- SnS$_{2}$ (0001) (P$\bar{3}$m1) covered by TaB$_{2}$ (0001) (P6/mmm): ML-r2SCAN+rVV10 with HSE06 band edges (remark: this method failed a lab check) n-SBH 0.77 eV
- Gd$_{3}$NbO$_{7}$ (010) (Cmcm) covered by Ba$_{3}$SnO (100) (Pm$\bar{3}$m): ML-r2SCAN+rVV10 with HSE06 band edges (remark: this method failed a lab check; 4f levels left out) n-SBH 0.68 eV